Estimates for ideal, clean interfaces

surrogate r2SCAN+rVV10 gives Mo5Si3 (101) (I4/mcm) on a HfW2 (111) (Fd-3m) substrate a work per unit area to separate the interface into two free surfaces of 5.53 J m⁻². surrogate r2SCAN+rVV10 gives YbIn (100) (Pm-3m) on a GeAsSe (001) (Pnna) substrate (remark: this method failed a lab check: work of separation) a work per unit area to separate the interface into two free surfaces of 1.79 J m⁻². surrogate r2SCAN+rVV10 gives YSb (100) (Fm-3m) on a Co2MnAl (100) (Fm-3m) substrate a work per unit area to separate the interface into two free surfaces of 2.25 J m⁻². surrogate r2SCAN+rVV10 gives Ti3InN (100) (Pm-3m) on a Ge (111) (Fd-3m) substrate (remark: this method failed a lab check: work of separation) a work per unit area to separate the interface into two free surfaces of 2.32 J m⁻². surrogate r2SCAN+rVV10 gives Al (111) (Fm-3m) on a RbHoS2 (0001) (R-3m) substrate (remark: this method failed a lab check: work of separation) a work per unit area to separate the interface into two free surfaces of 0.21 J m⁻². surrogate r2SCAN+rVV10 gives PbI2 (0001) (P6_3mc) on a Rb2PbCl6 (111) (Fm-3m) substrate a work per unit area to separate the interface into two free surfaces of 0.16 J m⁻². surrogate r2SCAN+rVV10 gives Mo3Te4 (10-11) (R-3) on a CsH (100) (Fm-3m) substrate (remark: this method failed a lab check: work of separation) a work per unit area to separate the interface into two free surfaces of 0.46 J m⁻². surrogate r2SCAN+rVV10 predicts that Nb (100) (Im-3m) on a Ba3SnO (100) (Pm-3m) substrate has a work per unit area to separate the interface into two free surfaces of 1.82 J m⁻².